Q: What does ML-r²SCAN give for the (010) facet of AgTe2 (silver telluride) (Pnnm)?
A: The work function φ is 4.90 eV.

Task: estimate the ML-r²SCAN+rVV10 result for the (100) facet of ScP (scandium phosphide) (Fm-3m).
Answer: work function φ 4.48 eV